Surrogate-model predictions

## zinc-blende BAs, Co_i-H_i pair
surrogate HSE06 results
remark: shallow levels aren't counted
E(+1/0) − E_VBM: 0.21 eV

## HfO2 (space group Pca21), Re on Hf's site next to Sc on Hf's site
ML-HSE06 results
remark: shallow levels aren't counted
ε(-3/-4) referenced to the valence band edge: 5.36 eV

## θ-Al2O3, V_O defect immediately neighbouring P on the Al sublattice
ML-HSE06 results
binding energy, neutral complex from neutral partners: 1.17 eV

## bixbyite In2O3, N on the O sublattice paired with Cl substituting for O at nearest-neighbour distance
ML-predicted HSE06 results
binding energy (positive if they attract) (Cl_O(+1) + N_O(+4) → Cl_O–N_O(+5)): -1.47 eV

## 4H-SiC (space group P63mc), Al on the C sublattice immediately neighbouring one Ti atom in place of a host Si atom
surrogate HSE06 results
binding energy (positive if they attract) (Al_C(0) + Ti_Si(0) → Al_C–Ti_Si(0)): 0.6 eV

## β-Si3N4, empty Si lattice site directly beside one In atom in place of a host Si atom
ML-predicted HSE06 results
binding energy for In_Si(-1) + v_Si(0) → In_Si–v_Si(-1): 0.83 eV

## ZB GaAs, 1NN complex of the In_Ga substitutional defect with W at a site normally held by Ga
ML-HSE06 results
binding energy in the neutral charge state: 0.05 eV

## silicon, complex of N at a site normally held by Si and Cu at an interstitial site at nearest-neighbour separation
estimated HSE06 results
neutral binding energy: 1.62 eV

## BN (space group F-43m), Ca_B-Ca_B complex
ML-HSE06 results
pair binding energy (Ca_B(+1) + Ca_B(+1) → Ca_B–Ca_B(+2)): 1.56 eV

## wurtzite GaN, In on Ga's site next to K on Ga's site
ML-predicted HSE06 results
remark: shallow levels aren't counted
-1/-2 charge-state transition energy above the VBM: 1.39 eV

## 2H-MoS2 (space group P63/mmc), one Sr atom in place of a host Mo atom paired with a vacancy left by a missing Mo atom at nearest-neighbour distance
estimated HSE06 results
binding energy with pair and constituents neutral: 2.71 eV

## rock-salt TiC, K_Ti–V_Ti complex
surrogate r2SCAN results
migration barrier: 4.76 eV